Estimates, from a fitted model

Columns: ML-estimated electron affinity [electron-volts]; ML-estimated formation enthalpy [eV atom⁻¹]
CH6NSiCl3 1.92 -0.66
NiCu$_2$SnS$_4$ 4.85 -0.45
KScSe2 (I-42d) 2.61 -1.81
Al$_{0.93}$In$_{0.07}$P 4.07 -0.75
Sb$_2$Se$_5$ (antimony pentaselenide) 4.34 -0.17
LiEu$_2$SiI$_3$N$_2$ 2.80 -1.42
SrRb$_2$GeTe$_4$ 3.41 -1.02
CH$_6$NSnF$_3$ 2.39 -0.97
Sr$_3$Li$_4$Se$_5$ 1.67 -1.84
Rb3P 1.27 -0.34
GaSb$_{0.37}$As$_{0.63}$ 4.23 -0.33
Sr$_2$NiS$_3$ 3.12 -1.70
CaCu$_2$Sn$_5$Se$_3$S$_5$ 3.73 -0.64
CsLi2Sb 1.69 -0.64
Al$_{0.02}$Ga$_{0.98}$P 3.82 -0.52
Ge$_{0.5}$Si$_{0.5}$O$_2$ 4.04 -2.56